Estimates, from a fitted model

# ML-estimated volume per atom [Å³]; ML-estimated characteristic Debye temperature [kelvin]
MoCa0.5Mn1.5P12: 15.8 579
TiAs2Cl8O3: 24 181
CsH2C2TeO4F3: 15.4 185
Mn6PbSe2Cl5O8: 17.8 270
Ce2Te7S17Br2: 27 185
Tl2Hg3O4: 18.7 130
Ti9MnH6O3: 10.0 580
CsHo3H8: 14.1 285